Estimated by a model fitted to DFT

Task: estimate the ML-estimated hybrid DFT (HSE06) result for Y migration by the vacancy mechanism in TiO2 (I41/amd) (anatase, on Ti's site, paired with a vacancy of Ti, charge -5).
Answer: migration barrier 2.3 eV

Q: What does surrogate hybrid DFT (HSE06) give for S on O's site next to W on Ge's site in alpha-quartz GeO2 (P3121)?
A: The binding energy of the complex (Fermi energy at mid-gap, > 0 is attractive) is 0.27 eV.

Q: What does ML-DFT (r2SCAN) give for As hopping between interstitial positions in 4H-silicon carbide (P63mc) (3+ charge state)?
A: The migration barrier is 2.77 eV.

Task: estimate the estimated hybrid DFT (HSE06) result for the (Na_i–O_i) defect complex in alpha-gallium nitride.
Answer: binding energy of the complex (Fermi energy at mid-gap, > 0 is attractive) 0.51 eV

Task: estimate the estimated hybrid DFT (HSE06) result for the (In_Al–In_Al) defect complex in wurtzite aluminum nitride (P63mc).
Answer: binding energy of the complex (In_Al[0] + In_Al[0] -> (In_Al–In_Al)[0], > 0 is attractive) -0.06 eV

Q: What does surrogate hybrid DFT (HSE06) give for the (N_O–Sb_La) defect complex in hexagonal lanthana?
A: The binding energy of the complex (N_O[+2] + Sb_La[+2] -> (N_O–Sb_La)[+4], > 0 is attractive) is 0.55 eV.

Task: estimate the ML-hybrid DFT (HSE06) result for the (V_Ge–Cl_i) defect complex in diamond-cubic germanium (Fd-3m).
Answer: binding energy of the complex (neutral defects, > 0 is attractive) 2.54 eV

Task: estimate the surrogate hybrid DFT (HSE06) result for the (Li_B–Sc_B) defect complex in h-boron nitride (P63/mmc) (remark: shallow levels aren't counted).
Answer: (+1/0) donor level above the valence band 0.78 eV

Q: What does ML-predicted hybrid DFT (HSE06) give for the (C_As–Mg_Ga) defect complex in zincblende gallium arsenide?
A: The binding energy of the complex (Fermi energy at mid-gap, > 0 is attractive) is -0.15 eV.

Task: estimate the estimated hybrid DFT (HSE06) result for the (Fe_Al–Ni_i) defect complex in theta-aluminum oxide (remark: shallow levels aren't counted).
Answer: (+1/0) donor level below the conduction band 3.33 eV

Q: What does ML-predicted hybrid DFT (HSE06) give for the (Ti_Hf–H_i) defect complex in monoclinic hafnia?
A: The binding energy of the complex (Ti_Hf[-1] + H_i[-1] -> (Ti_Hf–H_i)[-2], > 0 is attractive) is -0.1 eV.

Q: What does surrogate hybrid DFT (HSE06) give for the (Ag_La–Ga_La) defect complex in rhombohedral perovskite LAO?
A: The binding energy of the complex (Ag_La[-1] + Ga_La[0] -> (Ag_La–Ga_La)[-1], > 0 is attractive) is 0.35 eV.

Task: estimate the ML-hybrid DFT (HSE06) result for Ge on In's site next to interstitial H in zinc-blende InP (F-43m).
Answer: binding energy of the complex (Fermi energy at the valence band edge, > 0 is attractive) -0.19 eV

Q: What does estimated hybrid DFT (HSE06) give for the (Te_O–Zn_Y) defect complex in cubic yttria (Ia-3)?
A: The binding energy of the complex (Te_O[0] + Zn_Y[-1] -> (Te_O–Zn_Y)[-1], > 0 is attractive) is 1.56 eV.

Task: estimate the surrogate hybrid DFT (HSE06) result for the (Sn_C–Mn_i) defect complex in cubic diamond (carbon).
Answer: binding energy of the complex (Fermi energy at the valence band edge, > 0 is attractive) 0.63 eV

Task: estimate the estimated hybrid DFT (HSE06) result for the (Al_Ga–S_As) defect complex in CuAu-type GaInAs2 (ordered alloy phase).
Answer: binding energy of the complex (Al_Ga[0] + S_As[+1] -> (Al_Ga–S_As)[+1], > 0 is attractive) 0.07 eV

Q: What does ML-DFT (r2SCAN) give for diffusion of C-site Cl via C vacancies in rocksalt titanium carbide (Fm-3m)?
A: The migration barrier is 3.92 eV.

Q: What does ML-hybrid DFT (HSE06) give for F on Te's site next to interstitial Te in ZnTe (F-43m)?
A: The binding energy of the complex (Fermi energy at mid-gap, > 0 is attractive) is 0.98 eV.

Task: estimate the surrogate DFT (r2SCAN) result for Br migration by the interstitial mechanism in BAs (F-43m) (zinc-blende, charge -1).
Answer: migration barrier 1.43 eV

Task: estimate the surrogate hybrid DFT (HSE06) result for the (K_Hf–Ta_Hf) defect complex in HZO (Pc) (ordered alloy phase) (remark: shallow levels aren't counted).
Answer: (0/-2) transition level below the conduction band 3.98 eV

Task: estimate the ML-estimated hybrid DFT (HSE06) result for Mo on In's site next to Re on In's site in bixbyite In2O3 (Ia-3).
Answer: binding energy of the complex (Fermi energy at the conduction band edge, > 0 is attractive) 0.04 eV

Task: estimate the ML-hybrid DFT (HSE06) result for the (Hf_W–Sn_W) defect complex in 2H-tungsten diselenide.
Answer: binding energy of the complex (Fermi energy at mid-gap, > 0 is attractive) -0.25 eV

Task: estimate the ML-DFT (r2SCAN) result for diffusion of N-site K via N vacancies in rocksalt titanium nitride (Fm-3m).
Answer: migration barrier 3.39 eV

Task: estimate the ML-hybrid DFT (HSE06) result for the (Ba_Si–Hf_Si) defect complex in α-quartz silica.
Answer: binding energy of the complex (Ba_Si[+2] + Hf_Si[0] -> (Ba_Si–Hf_Si)[+2], > 0 is attractive) 0.85 eV

Task: estimate the surrogate hybrid DFT (HSE06) result for Na on Zn's site next to interstitial Cl in zinc-blende ZnS (F-43m).
Answer: binding energy of the complex (Na_Zn[-1] + Cl_i[-1] -> (Na_Zn–Cl_i)[-2], > 0 is attractive) -0.02 eV

Q: What does ML-predicted hybrid DFT (HSE06) give for the (Ag_Zn–V_O) defect complex in wurtzite zinc oxide (P63mc) (remark: shallow levels aren't counted)?
A: The (+1/-1) transition level above the valence band is 2.01 eV.

Task: estimate the ML-estimated hybrid DFT (HSE06) result for the (Ag_Ga–Mg_Ga) defect complex in monoclinic gallium(III) oxide.
Answer: binding energy of the complex (Ag_Ga[-2] + Mg_Ga[-1] -> (Ag_Ga–Mg_Ga)[-3], > 0 is attractive) -0.75 eV

Task: estimate the surrogate hybrid DFT (HSE06) result for diffusion of O-site F via O vacancies in tetragonal STO (I4/mcm) (1+ charge state).
Answer: migration barrier 1.79 eV

Q: What does estimated hybrid DFT (HSE06) give for the (Ga_Si–Ti_Si) defect complex in diamond cubic silicon (Fd-3m)?
A: The binding energy of the complex (Fermi energy at the valence band edge, > 0 is attractive) is 0.42 eV.

Q: What does estimated hybrid DFT (HSE06) give for the (Ta_Zn–Cu_i) defect complex in zincblende zinc selenide (F-43m)?
A: The binding energy of the complex (Fermi energy at mid-gap, > 0 is attractive) is -0.16 eV.

Q: What does estimated hybrid DFT (HSE06) give for Cl on O's site next to interstitial N in wurtzite BeO (P63mc)?
A: The binding energy of the complex (neutral defects, > 0 is attractive) is 6.39 eV.

Task: estimate the ML-predicted DFT (r2SCAN) result for Ag hopping between interstitial positions in zircon-type ZrSiO4 (I41/amd) (2+ charge state).
Answer: migration barrier 0.26 eV